Machine-learning estimates, not calculations

Compound & Symmetry & System & Method & Remark & Result \\
\hline
4H-SiC & P63mc & As on Si's site next to Te on Si's site & ML-predicted DFT-HSE06 & shallow levels aren't counted & donor level (+/0) above E$_v$ 3.08 eV \\
β-gallium oxide & - & interstitial helium diffusion, +2 charge state & ML-predicted DFT-r2SCAN & - & migration barrier 0.91 eV \\
h-boron nitride & - & complex of substitutional iron on the boron site and the manganese interstitial (Fe$_{\mathrm{B}}$–Mn$_{\mathrm{i}}$) & ML-estimated DFT-HSE06 & shallow levels aren't counted & donor level (+/0) above E$_v$ 3.14 eV \\
rhombohedral lithium tantalate & - & interstitial vanadium diffusion, +2 charge state & surrogate DFT-HSE06 & - & migration barrier 2.24 eV \\
monoclinic zirconia & P2$_1$/c, no. 14 & complex of the beryllium interstitial and the hydrogen interstitial (Be$_{\mathrm{i}}$–H$_{\mathrm{i}}$) & ML-DFT-HSE06 & - & binding energy (energy released on pairing) for neutral defects 1.81 eV \\
zinc-blende GaP & F-43m & Lu on Ga's site next to W on Ga's site & surrogate DFT-HSE06 & shallow levels aren't counted & donor level (+/0) below E$_c$ 0.78 eV \\
HfO2 & Pca21 & Al on Hf's site next to interstitial Fe & ML-estimated DFT-HSE06 & - & binding energy (energy released on pairing) for neutral defects 3.54 eV \\
aluminum nitride & - & complex of substitutional arsenic on the nitrogen site and substitutional carbon on the aluminum site (As$_{\mathrm{N}}$–C$_{\mathrm{Al}}$) & ML-predicted DFT-HSE06 & - & binding energy (energy released on pairing) for E$_F$ = E$_v$ + E$_g$/2 1.99 eV \\
alpha-calcium fluoride & - & complex of substitutional germanium on the calcium site and substitutional phosphorus on the calcium site (Ge$_{\mathrm{Ca}}$–P$_{\mathrm{Ca}}$) & ML-estimated DFT-HSE06 & shallow levels aren't counted & transition level (-/3-) above E$_v$ 7.72 eV \\
gallium antimonide & - & complex of substitutional nickel on the gallium site and the hydrogen interstitial (Ni$_{\mathrm{Ga}}$–H$_{\mathrm{i}}$) & ML-predicted DFT-HSE06 & - & binding energy (energy released on pairing) for Ni$_{\mathrm{Ga}}$ (q = -1) + H$_{\mathrm{i}}$ (q = +1) ⇌ (Ni$_{\mathrm{Ga}}$–H$_{\mathrm{i}}$) (q = 0) 0.62 eV \\
alpha-quartz germanium dioxide & P3$_1$21, no. 152 & complex of substitutional tungsten on the germanium site and an oxygen-site vacancy (W$_{\mathrm{Ge}}$–V$_{\mathrm{O}}$) & ML-predicted DFT-HSE06 & shallow levels aren't counted & acceptor level (0/-) above E$_v$ 5.43 eV \\
gallium nitride & - & complex of substitutional molybdenum on the gallium site and substitutional silicon on the nitrogen site (Mo$_{\mathrm{Ga}}$–Si$_{\mathrm{N}}$) & surrogate DFT-HSE06 & shallow levels aren't counted & donor level (+/0) above E$_v$ 2.17 eV \\
cubic Sc2O3 & Ia-3 & interstitial Mn next to interstitial N & ML-predicted DFT-HSE06 & shallow levels aren't counted & transition level (5+/4+) above E$_v$ 0.88 eV \\
ZnTe & F-43m & Hf migration by the interstitial mechanism, zinc-blende, charge +4 & surrogate DFT-r2SCAN & - & migration barrier 1.59 eV \\
zinc blende Si$_{0.5}$Ge$_{0.5}$ & F$\bar{4}$3m, no. 216 & complex of the beryllium interstitial and the hydrogen interstitial (Be$_{\mathrm{i}}$–H$_{\mathrm{i}}$), ordered alloy phase & surrogate DFT-HSE06 & - & binding energy (energy released on pairing) for Be$_{\mathrm{i}}$ (q = 0) + H$_{\mathrm{i}}$ (q = -1) ⇌ (Be$_{\mathrm{i}}$–H$_{\mathrm{i}}$) (q = -1) 0.62 eV \\
diamond cubic Si & Fd-3m & In on Si's site next to Ti on Si's site & ML-estimated DFT-HSE06 & - & binding energy (energy released on pairing) for In$_{\mathrm{Si}}$ (q = 0) + Ti$_{\mathrm{Si}}$ (q = 0) ⇌ (In$_{\mathrm{Si}}$–Ti$_{\mathrm{Si}}$) (q = 0) 0.4 eV \\
cuprite (cuprous oxide) & - & complex of substitutional scandium on the copper site and the hydrogen interstitial (Sc$_{\mathrm{Cu}}$–H$_{\mathrm{i}}$) & estimated DFT-HSE06 & - & binding energy (energy released on pairing) for Sc$_{\mathrm{Cu}}$ (q = +1) + H$_{\mathrm{i}}$ (q = 0) ⇌ (Sc$_{\mathrm{Cu}}$–H$_{\mathrm{i}}$) (q = +1) 1.09 eV \\
hexagonal lanthanum oxide & - & complex of substitutional fluorine on the oxygen site and the nitrogen interstitial (F$_{\mathrm{O}}$–N$_{\mathrm{i}}$) & ML-predicted DFT-HSE06 & - & binding energy (energy released on pairing) for F$_{\mathrm{O}}$ (q = +1) + N$_{\mathrm{i}}$ (q = -1) ⇌ (F$_{\mathrm{O}}$–N$_{\mathrm{i}}$) (q = 0) 0.38 eV \\
alpha-quartz silica & - & complex of substitutional selenium on the oxygen site and the potassium interstitial (Se$_{\mathrm{O}}$–K$_{\mathrm{i}}$) & ML-predicted DFT-HSE06 & - & binding energy (energy released on pairing) for Se$_{\mathrm{O}}$ (q = 0) + K$_{\mathrm{i}}$ (q = -1) ⇌ (Se$_{\mathrm{O}}$–K$_{\mathrm{i}}$) (q = -1) 0.97 eV \\
α-alumina & R$\bar{3}$c, no. 167 & complex of substitutional calcium on the aluminum site and the iron interstitial (Ca$_{\mathrm{Al}}$–Fe$_{\mathrm{i}}$) & estimated DFT-HSE06 & - & binding energy (energy released on pairing) for p-type limit, E$_F$ = E$_v$ 0.06 eV \\
ordered zinc blende In$_{0.5}$Ga$_{0.5}$As & - & interstitial iodine diffusion, +1 charge state & ML-DFT-r2SCAN & - & migration barrier 0.86 eV \\
germanium & - & complex of a substitutional antimony impurity and the potassium interstitial (Sb$_{\mathrm{Ge}}$–K$_{\mathrm{i}}$) & estimated DFT-HSE06 & - & binding energy (energy released on pairing) for Sb$_{\mathrm{Ge}}$ (q = +1) + K$_{\mathrm{i}}$ (q = +1) ⇌ (Sb$_{\mathrm{Ge}}$–K$_{\mathrm{i}}$) (q = +2) -0.25 eV \\
rutile SnO2 & P42/mnm & interstitial Cr next to interstitial N & ML-predicted DFT-HSE06 & shallow levels aren't counted & triple donor level (3+/2+) above E$_v$ 0.77 eV \\
monoclinic ordered Hf$_{0.5}$Zr$_{0.5}$O$_2$ & Pc, no. 7 & complex of a zirconium-site vacancy and the copper interstitial (V$_{\mathrm{Zr}}$–Cu$_{\mathrm{i}}$), ordered alloy phase & ML-predicted DFT-HSE06 & - & binding energy (energy released on pairing) for V$_{\mathrm{Zr}}$ (q = -4) + Cu$_{\mathrm{i}}$ (q = +1) ⇌ (V$_{\mathrm{Zr}}$–Cu$_{\mathrm{i}}$) (q = -3) 2.54 eV \\